Estimates, from a fitted model

Table. ML-estimated fundamental gap [electron-volts].
CeOS2Sb = 0.97
CeP5 [P6/mmm, #191] = 0.44
V2H8C8S2O19 = 3.12
Nd0.99Eu0.01SeClO3 [Pnma, #62] = 4.70
KCe0.85Y0.15S2 = 2.52
K2BaEu3ZrSe7 = 1.58
Sc2WO6 = 3.91
Al0.4Ga0.6Sb = 1.12